Predictions of a model fitted to DFT for known or invented materials.

Within ML-r2SCAN with HSE06 band edges, Si(110) contacted by LaPb3 (remark: this method failed a lab check) is found to have an electron barrier height of 0.57 eV.
Within ML-r2SCAN, HfGa3 on diamond(001) is found to have an interfacial energy of 3.80 J/m2.
Nb3Rh on Ge(001) was studied in ML-r2SCAN with HSE06 band edges (remark: this method failed a lab check), where its electron barrier height equals 0.52 eV.
The (10-11) surface of Tm (P63/mmc) was studied in ML-BEEF-vdW, on RPBE's structures, where its E_ads(O) from BEEF-vdW equals -3.88 eV.
Within ML-HSE06, CaCuF6Sr (C2/c, no. 15) is found to have a predicted band gap of 4.86 eV.
A (10-10) slab of Br9MgRb3Ti (P63, no. 173) was studied in ML-r2SCAN+rVV10, where its specific surface energy equals 0.20 J/m2.
A single silicon impurity atom in palladium (Pd) was studied in ML-r2SCAN, where its solution enthalpy referenced to the pure solute element equals -1.83 eV.
Within ML-r2SCAN, V_W^× in O7P2W (P21, no. 4) (W-rich) is found to have an E_f of 7.22 eV.